According to ML-r2SCAN with HSE06 band edges, F on O's site in Ca3SiO (Pnma) (in the growth that favours it most) (remark: further charges may be stable) has a formation energy (charge 0, Fermi level at VBM) of 0.91 eV.